% Zr1.0104Hf0.0097Si0.9612Ge0.0097P0.0073O4: ML-estimated highest optical phonon frequency = 996 cm^-1